At the ML-r2SCAN level, crystalline ReMgC2 deposited on a-ZrO2 (remark: a learned potential made the glass) shows an unrelaxed work of adhesion of 2.3 J/m².
According to ML-r2SCAN, crystalline Zr3La deposited on a-HfO2, with 2 interfacial O atoms per nm² (remark: a learned potential made the glass) has an unrelaxed work of adhesion of 3.6 J/m².